Estimated by a model fitted to DFT

estimated r2SCAN+rVV10 gives YB2(11-20)/Au(111) a work of separation per unit area of 2.94 J/m².
estimated r2SCAN+rVV10 gives P3121 IrGe4(0001) on Pbcm TlF(001) (remark: this method failed a lab check: work of separation) a work of separation per unit area of 0.65 J/m².
estimated r2SCAN+rVV10 gives TmMg(110)/ilmenite-type CaSnO3(01-12) (remark: this method failed a lab check: work of separation) a work of separation per unit area of 2.85 J/m².
estimated r2SCAN+rVV10 gives the interface between Sn(100) and AlF3(10−10) (rhombohedral trifluoride type) (remark: this method failed a lab check: a work of adhesion's change between two substrates) an interface separation energy of 0.22 J/m².
estimated r2SCAN+rVV10 gives SnO(001)/HgF2(110) a work of separation per unit area of 1.15 J/m².
estimated r2SCAN+rVV10 gives V(110)/PtAs2(110) (remark: this method failed a lab check: work of separation) a work of separation per unit area of 3.99 J/m².
estimated r2SCAN+rVV10 predicts that Mo2C(010)/TaGe2(10-11) has a work of separation per unit area of 3.75 J/m².
estimated r2SCAN+rVV10 predicts that tetragonal MoO2(100)/TiSi2(010) [Cmcm] has a work of separation per unit area of 2.21 J/m².